Compound & Space group & System & Theory & Remark & (+/0) charge transition level above the VBM [eV] \\
\hline
TiMgO$_{3}$ & #148 & O vacancy defect (Vac$_{\mathrm{O}}$) & ML-HSE06 hybrid DFT & further charges may be stable & 4.13 \\
NbO$_{5}$As & #85 & H interstitial (H$_{\mathrm{i}}$) & ML-HSE06 hybrid DFT & further charges may be stable & 3.89 \\
rock-salt KH & - & substitutional Ba on the K site (Ba$_{\mathrm{K}}$) & ML-HSE06 hybrid DFT & further charges may be stable & 4.19 \\
TmAs$_{2}$N$_{3}$ & #11 & H interstitial (H$_{\mathrm{i}}$) & ML-r2SCAN with HSE06 band edges & further charges may be stable; 4f levels left out & 0.85 \\
NbSbO$_{4}$ & #33 & substitutional W on the Nb site (W$_{\mathrm{Nb}}$) & ML-DD-RSH-CAM & further charges may be stable & 3.07 \\
CdCu2O4 & I41/a & interstitial Cu & ML-r2SCAN with HSE06 band edges & further charges may be stable & 1.91 \\
Ba2Al2WSe7 & R3m & Cl on Se's site & ML-HSE06 hybrid DFT & further charges may be stable & 1.20 \\
AlRb$_{3}$KTeF$_{11}$ & #4 & antisite Te on the F sublattice (Te$_{\mathrm{F}}$) & ML-r2SCAN with HSE06 band edges & further charges may be stable & 2.63 \\
Mg$_{2}$BSbN$_{4}$ & #31 & N vacancy defect (Vac$_{\mathrm{N}}$) & ML-DD-RSH-CAM & further charges may be stable & 3.03 \\
LiGaTe2 & I-42d & Ga vacancy & ML-HSE06 hybrid DFT & further charges may be stable & 0.63 \\
Si17O6N14 & P21 & interstitial N & ML-r2SCAN with HSE06 band edges & further charges may be stable & 0.30 \\
Ga$_{6}$Ba$_{2}$O$_{11}$ & #58 & substitutional La on the Ba site (La$_{\mathrm{Ba}}$) & ML-DD-RSH-CAM & further charges may be stable & 6.01 \\
BaMo3O10 & P21/c & Re on Mo's site & ML-HSE06 hybrid DFT & further charges may be stable & 2.68 \\
LaMgP2 & P21/c & Zr on La's site & ML-HSE06 hybrid DFT & further charges may be stable & 0.85 \\
AgCsO & #139 & substitutional S on the O site (S$_{\mathrm{O}}$) & ML-r2SCAN+rVV10 with HSE06 band edges & further charges may be stable & 0.20 \\
C$_{26}$H$_{20}$N$_{2}$O$_{2}$S$_{4}$ & #2 & antisite N on the C sublattice (N$_{\mathrm{C}}$) & ML-r2SCAN with HSE06 band edges & further charges may be stable & 0.58 \\